Estimates, from a fitted model

compound | ML-estimated band gap [eV]
CoSi6Te10 is 0.71
HfSeO (P4/nmm) is 2.22
Ga3Sb0.98Sc0.02P2 is 1.62
Sc1.98Cr0.02H6Se3O12 is 4.82
Bi0.9Sr0.1FeO2.93 is 2.17
BiGe0.75Si0.25Te3 is 0.21
FeH2BrO5 is 2.58
Ge0.08SeSr0.92 is 3.19
GaSb0.976Bi0.024 is 0.60
Ti0.02Zr0.98O2 (C2/c) is 4.98
BiNa3Cl6 is 3.38
PSeRu is 1.10
Nd3Rb3As4S16 is 2.36
GaDy3Rb4Se8 is 2.52
Bi1.7In0.3Se3 is 0.56
La0.97Nd0.03As3O9 is 5.01
Ir0.95Pd0.05F4 is 1.27
ZrBr0.6Cl3.4 is 4.19
CsSmCd0.99Mg0.01Se3 is 2.46
BiTa2ErO8 is 3.51
K3Sb0.95As0.05S4 is 2.87
SrZnSe2 (Pmc21) is 2.60
MoS0.7Se1.3 is 1.67
PtIrSb6 is 0.22